Neutral V_Cu in orthorhombic Pt4CuSb3 (space group Pbam) (copper chemical potential at its upper limit) was studied in ML-r2SCAN+rVV10, where its formation energy equals 0.15 eV.

A neutral Ge vacancy in SrGeTeO6 (space group P-6c2) (Ge-rich) was studied in ML-r2SCAN, where its formation energy equals 10.65 eV.

Within ML-r2SCAN, neutral V_Pd in tetragonal Ti2Ni9Pd (space group P4/mmm) (palladium chemical potential at its upper limit) is found to have a formation energy of 1.49 eV.

A neutral N vacancy in Zr3N2Se2 (space group R-3m) (N-rich) was studied in ML-r2SCAN, where its formation energy equals 3.87 eV.

Within ML-r2SCAN, neutral V_W in cubic SnW2O8 (space group P213) (tungsten chemical potential at its upper limit) is found to have a formation energy of 13.04 eV.

Within ML-r2SCAN, a neutral Ba vacancy in Ba2PtTe (space group Fm-3m) (Ba-rich) is found to have a formation energy of 4.20 eV.

Neutral Vac_O in monoclinic Ca2VGaO6 (space group P21/c) (oxygen chemical potential at its upper limit) was studied in ML-r2SCAN+rVV10, where its formation energy equals 3.91 eV.

Within ML-r2SCAN, a neutral La vacancy in Sr3La4C14 (space group Immm) (La-rich) is found to have a formation energy of 3.31 eV.

Neutral V_Ge in tetragonal Hf2Zr3Ge5O20 (space group I41/amd) (germanium chemical potential at its upper limit) was studied in ML-r2SCAN, where its formation energy equals 9.73 eV.

Neutral V_In in rhombohedral InZrN (space group R-3m) (indium chemical potential at its upper limit) was studied in ML-r2SCAN, where its formation energy equals 0.99 eV.

Neutral V_Gd in orthorhombic GdY7O12 (space group I212121) (gadolinium chemical potential at its upper limit) was studied in ML-r2SCAN, where its formation energy equals 13.92 eV.

Within ML-r2SCAN, neutral V_Te in monoclinic Rb3BeTe3 (space group C2/m) (tellurium chemical potential at its upper limit) is found to have a formation energy of 0.86 eV.